# A fitted model's guesses for real and hypothetical materials (not calculations)

We ran ML-DD-RSH-CAM on the point defect H<sub>i</sub> in InO<sub>4</sub>V (space group P2/c) (remark: further charges may be stable) and found that its (+/0) donor level above the valence band is 2.08 eV.
When amorphous SiO2/HfO2 with an oxide layer of 75% Ra and 25% Lu is calculated with ML-r²SCAN (remark: a learned potential made the glass; this method failed a lab check; the HfO2 is largely crystalline), the ΔV<sub>th</sub> is -0.906 V.
We ran ML-r²SCAN on Ge<sub>2</sub>Pt<sub>7</sub>V (space group I4/mmm) and found that its modulus of rigidity (G) is 72 GPa.
We ran ML-HSE06 on As<sub>2</sub>Pt (space group Pbca) and found that its estimated energy gap is 0.68 eV.
When GeSe<sub>8</sub>Y<sub>4</sub> (space group Pnma) is calculated with ML-HSE06, the clamped-ion dielectric permittivity ε(∞) is 7.45.
When the point defect Vac<sub>N</sub><sup>0</sup> in Hf<sub>2</sub>N<sub>3</sub>Ti (space group Immm) (N-rich) is calculated with ML-r²SCAN, the formation energy E<sub>f</sub> is 3.39 eV.
When HgO<sub>6</sub>Pd<sub>2</sub>Pt (space group Cmmm) is calculated with ML-r²SCAN, the bulk modulus is 200 GPa.
We ran ML-r2SCAN+rVV10 on 29.2La<sub>2</sub>O<sub>3</sub>·54TeO<sub>2</sub>·10.9Bi<sub>2</sub>O<sub>3</sub>·5.8Y<sub>2</sub>O<sub>3</sub> glass (remark: a learned potential made the glass) and found that its formation energy per atom is -2.39 eV/atom.
We ran ML-HSE06 on the point defect Se<sub>As</sub> in As<sub>2</sub>Mn<sub>9</sub>Se<sub>6</sub> (space group Pmm2) (remark: further charges may be stable) and found that its (0/-) acceptor level above the valence band is 1.59 eV.
We ran ML-r2SCAN and r2SCAN+rVV10 on FInO<sub>3</sub>Te (space group P2<sub>1</sub>/c) and found that its static dielectric constant is 11.4.
When Al in dilute solid solution in Ir (space group Fm-3m) is calculated with ML-r²SCAN, the heat of solution with respect to the pure elemental solute is -1.69 eV.
We ran ML-r2SCAN+rVV10 on AsBrMg<sub>2</sub> (space group R-3m) and found that its bulk modulus is 45.2 GPa.